Neither calculated nor measured, every value below is a machine-learned model's estimate of what the named method would find. Some random noise has been added.

For a single N interstitial at the junction of amorphous Al0.6Nd0.4O1.5 and Si(001) (remark: an idealized interface; a learned potential made the glass), the segregation energy at the ML-predicted r2SCAN level of theory is -1.8 eV.
Here the interfacial segregation energy for interstitial Nb in the interfacial region of NiSi2/Ge(111) (remark: an idealized interface) is given by ML-predicted r2SCAN as about -3.8 eV.
What does ML-predicted r2SCAN give for the interface segregation energy (referenced to the dopant inside the semiconductor, negative if the best interface site attracts it) of one Ga atom in place of a host Si atom located at the SiGe(001)/Ca boundary (remark: an idealized interface)? -0.6 eV.
The ML-predicted r2SCAN dopant segregation energy (best interface site relative to the semiconductor interior, negative if the interface is preferred) for Pd at an interstitial site at the Si(001) face beneath a layer of WSi2 (remark: an idealized interface) is about -2.2 eV.
Based on ML-predicted r2SCAN, the best-site segregation energy (interface minus semiconductor interior) for the Mo interstitial at the interface between Er5Si3 and Si(111) (remark: an idealized interface) is estimated at -1.64 eV.
Within ML-predicted r2SCAN, the best-site segregation energy (interface minus semiconductor interior) for the Ru_i defect at the interface of Ni2Ge on Si(110) (remark: an idealized interface) comes to -2.2 eV.
In ML-predicted r2SCAN, the minimum segregation energy (interface minus semiconductor interior, at the most favourable site) associated with a single Mn interstitial at an interface site in the Pt3Si/Ge(001) stack (remark: an idealized interface) is -2.60 eV.
